ML estimates for possibly hypothetical materials

SrSiO3 (Pm-3m), S on O's site
functional: ML-HSE06
remark: further charges may be stable
(+1/0) CTL above the VBM: 1.04 eV

SrCo$_{2}$O$_{2}$ (I4$_{1}$/amd), La-on-Sr substitution (La$_{\mathrm{Sr}}$)
functional: ML-HSE06
remark: further charges may be stable
(+1/0) CTL above the VBM: 2.23 eV

Ag$_{3}$NbSe$_{2}$S$_{2}$ (Cmm2), As-on-Se substitution (As$_{\mathrm{Se}}$)
functional: ML-r2SCAN+rVV10 with HSE06 band edges
remark: further charges may be stable
(+1/0) CTL above the VBM: 0.01 eV

ZnMo$_{2}$O$_{7}$ (P2$_{1}$), Ag-on-Zn substitution (Ag$_{\mathrm{Zn}}$)
functional: ML-r2SCAN with HSE06 band edges
remark: further charges may be stable
(+1/0) CTL above the VBM: 1.44 eV

strontium stannate (Pnma), La-on-Sr substitution (La$_{\mathrm{Sr}}$)
functional: ML-HSE06
remark: further charges may be stable
(+1/0) CTL above the VBM: 3.57 eV

double perovskite barium indium niobate, K-on-Ba substitution (K$_{\mathrm{Ba}}$)
functional: ML-DD-RSH-CAM
remark: further charges may be stable
(+1/0) CTL above the VBM: 1.10 eV

tetragonal zinc orthotitanate, Nb-on-Ti substitution (Nb$_{\mathrm{Ti}}$)
functional: ML-r2SCAN with HSE06 band edges
remark: further charges may be stable
(+1/0) CTL above the VBM: 3.58 eV

ordered Sn$_{0.875}$Ge$_{0.125}$O$_{2}$ (Immm), Sb-on-Sn substitution (Sb$_{\mathrm{Sn}}$)
functional: ML-DD-RSH-CAM
remark: further charges may be stable
(+1/0) CTL above the VBM: 4.11 eV

ordered Mo$_{0.25}$W$_{0.75}$Se$_{1.5}$S$_{0.5}$ (P2$_{1}$), W self-interstitial (W$_{\mathrm{i}}$)
functional: ML-r2SCAN+rVV10 with HSE06 band edges
remark: further charges may be stable
(+1/0) CTL above the VBM: 1.00 eV

disilicon dinitride oxide (P1), N self-interstitial (N$_{\mathrm{i}}$)
functional: ML-r2SCAN with HSE06 band edges
remark: further charges may be stable
(+1/0) CTL above the VBM: 1.10 eV

SrMg$_{5}$P$_{4}$ (P$\bar{3}$m1), P self-interstitial (P$_{\mathrm{i}}$)
functional: ML-r2SCAN with HSE06 band edges
remark: further charges may be stable
(+1/0) CTL above the VBM: 0.80 eV

AgMg$_{2}$InSe$_{4}$ (Cm), Al-on-Mg substitution (Al$_{\mathrm{Mg}}$)
functional: ML-r2SCAN+rVV10 with HSE06 band edges
remark: further charges may be stable
(+1/0) CTL above the VBM: 1.08 eV

C$_{18}$H$_{10}$FeN$_{6}$Pd (Pnnm), antisite C on the Pd sublattice (C$_{\mathrm{Pd}}$)
functional: ML-HSE06
remark: further charges may be stable
(+1/0) CTL above the VBM: 0.41 eV

LiLaSe2 (Cc, no. 9), point defect V_Li
functional: ML-HSE06
remark: further charges may be stable
(+1/0) CTL above the VBM: 0.30 eV

RaPa$_{2}$N$_{4}$ (I4cm), Pa self-interstitial (Pa$_{\mathrm{i}}$)
functional: ML-r2SCAN with HSE06 band edges
remark: further charges may be stable
(+1/0) CTL above the VBM: 2.33 eV

RbTmO2 (R-3m), Sn on Tm's site
functional: ML-r2SCAN with HSE06 band edges
remark: further charges may be stable; 4f levels left out
(+1/0) CTL above the VBM: 3.84 eV